Machine-learning estimates, not calculations

tetragonal Pt3Ge(112) grown on cubic BP(110) | ML-estimated r2SCAN+rVV10 (remark: this method failed a lab check: work of separation) | work per unit area to separate the interface into two free surfaces 2.8 J/m2
hexagonal Be(10-11) grown on hexagonal Ta3AlC2(0001) | ML-estimated r2SCAN+rVV10 | work per unit area to separate the interface into two free surfaces 4.68 J/m2
rhombohedral PtTe(0001) grown on face-centered cubic Al(110) | ML-estimated r2SCAN+rVV10 | work per unit area to separate the interface into two free surfaces 0.89 J/m2
Fm-3m TaC(100) on I41/a CaMoO4(112) | ML-estimated r2SCAN+rVV10 (remark: this method failed a lab check: work of separation) | work per unit area to separate the interface into two free surfaces 1.11 J/m2